NiZn₁₅ [P-6m2]; ML-r2SCAN meta-GGA; predicted band gap 0.00 eV